ML-DFT (r2SCAN) gives Ba5Mg2Sn3C5 (space group P3m1) an elastic constant (C11) of 92 GPa. ML-r²SCAN+U gives ZnB2O4 (zinc metaborate) (space group Imma) an elastic constant (C11) of 363 GPa. ML-r²SCAN+rVV10 predicts that P2O3(TeO4)2 (space group R-3m) has an elastic constant (C11) of 168 GPa. ML-DFT (r2SCAN) gives TaGe (space group I41md) an elastic constant (C11) of 290 GPa. ML-DFT (r2SCAN) predicts that Mo2RhAu6 (space group C2/m) has an elastic constant (C11) of 250 GPa. ML-r²SCAN+rVV10 predicts that NH4BVO4F (space group P-1) has an elastic constant (C11) of 83 GPa. ML-DFT (r2SCAN) predicts that Y2SiO4Se (space group Pbcm) has an elastic constant (C11) of 210 GPa. ML-DFT (r2SCAN) predicts that BaAl4O7 (space group Pmn21) has an elastic constant (C11) of 103 GPa. ML-r²SCAN+rVV10 gives AgCu2GaTe4 (space group I-42m) an elastic constant (C11) of 61 GPa. ML-DFT (r2SCAN) predicts that Mg2NGe (space group P21/m) has an elastic constant (C11) of 158 GPa. ML-r²SCAN+rVV10 gives Ba16Zn3P2Pt3 (space group P4mm) an elastic constant (C11) of 31 GPa. ML-DFT (r2SCAN) predicts that Ni2CoTe4 (space group C2/m) has an elastic constant (C11) of 111 GPa. ML-DFT (r2SCAN) gives Sr2H3Zn4Al (space group P-4m2) an elastic constant (C11) of 91 GPa. ML-DFT (r2SCAN) gives BaCd2ZnO4 (space group Cmcm) an elastic constant (C11) of 184 GPa. ML-DFT (r2SCAN) predicts that Ca2Ir3Ga (space group P63/mmc) has an elastic constant (C11) of 228 GPa. ML-r²SCAN+rVV10 and r²SCAN predicts that Cu2Ga2Te3Se (space group C2) has an elastic constant (C11) of 95 GPa. ML-DFT (r2SCAN) gives Ca2Au (space group I4/mcm) an elastic constant (C11) of 55 GPa. ML-DFT (r2SCAN) predicts that Sr2Pd3H9 (space group Fmm2) has an elastic constant (C11) of 113 GPa. ML-DFT (r2SCAN) predicts that LuH3Pd3C3O12 (space group P-1) has an elastic constant (C11) of 116 GPa. ML-DFT (r2SCAN) predicts that Tm4CoAl12 (space group Im-3m) has an elastic constant (C11) of 189 GPa. ML-DFT (r2SCAN) predicts that Pd8Si2Se (space group C2/m) has an elastic constant (C11) of 207 GPa. ML-DFT (r2SCAN) gives Ca3Cu4Mo4O13 (space group Pmmn) an elastic constant (C11) of 234 GPa. ML-DFT (r2SCAN) predicts that Ca3PbC (space group Pm-3m) has an elastic constant (C11) of 90 GPa. ML-DFT (r2SCAN) gives Sc5Pd4Pt (space group P4/mmm) an elastic constant (C11) of 178 GPa.